Surrogate-model predictions

Pd2Ge(10-10) deposited on HfGe2(010) by ML-predicted r²SCAN+rVV10 → work of interfacial separation 2.85 J/m²
Pm-3m NdZn(100) on Pm-3m TbHg(110) by ML-predicted r²SCAN+rVV10 → work of interfacial separation 2.5 J/m²
P4/mmm TaRu(110) on F-43m InP(110) by ML-predicted r²SCAN+rVV10 (remark: this method failed a lab check: work of separation) → work of interfacial separation 2.75 J/m²
Sm2O2S(0001) deposited on SnO2(100) by ML-predicted r²SCAN+rVV10 → work of interfacial separation 1.43 J/m²
In(001) deposited on Cu2SnTe3(010) by ML-predicted r²SCAN+rVV10 → work of interfacial separation 0.66 J/m²
F-43m SiGe(110) on Fm-3m Mg2Si(111) by ML-predicted r²SCAN+rVV10 → work of interfacial separation 1.11 J/m²
MoP(0001) deposited on IrO2(101) by ML-predicted r²SCAN+rVV10 → work of interfacial separation 5.03 J/m²
Ni(001) in contact with C54-structured TiSi2(001) by ML-predicted r²SCAN+rVV10 (remark: this method has passed no lab check, and failed one on pairs that react) → work of separation (WoS) 5.1 J/m²
cubic LaAlO3(110) deposited on FeP2(010) by ML-predicted r²SCAN+rVV10 → work of interfacial separation 1.18 J/m²
Li(110) in contact with AlPO4(10−12) by ML-predicted r²SCAN+rVV10 (remark: this method failed a lab check: a work of adhesion's change between two substrates) → work of separation (WoS) 1.78 J/m²
Zr3AlN(010) deposited on MoSi2(001) by ML-predicted r²SCAN+rVV10 → work of interfacial separation 4.17 J/m²
YPd3(100) deposited on ScPtSb(100) by ML-predicted r²SCAN+rVV10 (remark: this method failed a lab check: work of separation) → work of interfacial separation 2.66 J/m²
LiF(100) deposited on Cs2PtC2(11-20) by ML-predicted r²SCAN+rVV10 → work of interfacial separation 0.37 J/m²
ZrTe(10-10) deposited on BaZnF4(110) by ML-predicted r²SCAN+rVV10 (remark: this method failed a lab check: work of separation) → work of interfacial separation 0.49 J/m²
Cu(110) deposited on PdGe(101) by ML-predicted r²SCAN+rVV10 → work of interfacial separation 2.87 J/m²
PtSe2(0001) deposited on Se(10-10) by ML-predicted r²SCAN+rVV10 (remark: this method failed a lab check: work of separation) → work of interfacial separation 0.29 J/m²